Estimates, from a fitted model

# ML-estimated total thermal conductivity [W/m·K]; ML-estimated formation enthalpy [eV atom⁻¹]; ML-estimated volume modulus [gigapascals]
Ga2Cu2C3Br2O7, 2.23, -1.25, 30
SeI4, 0.62, 0.03, 10
gold chloride Au₅Cl₇, 0.79, -0.27, 16
gold iodide AuI₃, 0.71, -0.06, 13
B₀.₉₈Si₀.₀₂Pd₂, 44.2, -0.29, 190
tantalum platinum sulfide Ta₂PtS₆, 14.9, -0.92, 54
intermetallic Sr₀.₇Eu₀.₃Au₅ (P6/mmm), 49.3, -0.37, 100
sodium cobalt copper oxide Na₃CoCuO₄, 3.17, -1.45, 60
gallium oxide GaO, 20.1, -1.99, 100
rubidium praseodymium oxide RbPrO₂, 2.57, -2.86, 75
S₀.₈Te₀.₂, 1.54, -0.01, 13
strontium carbide Sr₂C, 3.31, -0.01, 32
intermetallic HoNbNi, 10.4, -0.26, 100
lithium calcium germanide LiCaGe, 6.7, -0.57, 43
HoAgSO, 1.78, -2.17, 90
CBr3, 1.53, 0.00, 9